Q: What does ML-r²SCAN give for Mn3Sn2Ge2Rh in P2/m, no. 10?
A: The cell volume per atom is 17.7 Å³ per atom.

Task: estimate the ML-r²SCAN result for LiBa2NH2 in Pnma, no. 62.
Answer: cell volume per atom 19.9 Å³ per atom

Task: estimate the ML-r2SCAN+rVV10 result for RbSn2H13C5N12Cl6 in R3.
Answer: cell volume per atom 13.4 Å³ per atom

Q: What does ML-GGA-PBEsol give for Mg4AuGe in P4/nbm?
A: The cell volume per atom is 20.3 Å³ per atom.

Q: What does ML-GGA-PBEsol give for ordered W0.375Mo0.625 in Amm2, no. 38?
A: The cell volume per atom is 15.4 Å³ per atom.

Q: What does ML-r²SCAN give for MnNb12Ru3S24 (manganese niobium ruthenium sulfide) in P-6, no. 174?
A: The cell volume per atom is 18.1 Å³ per atom.

Q: What does ML-r²SCAN give for Ca2RhHfGe2 (calcium rhodium hafnium germanide) in Ibam, no. 72?
A: The cell volume per atom is 22.5 Å³ per atom.

Task: estimate the ML-r²SCAN result for intermetallic CaAg2Zn9 in R-3m, no. 166.
Answer: cell volume per atom 15.9 Å³ per atom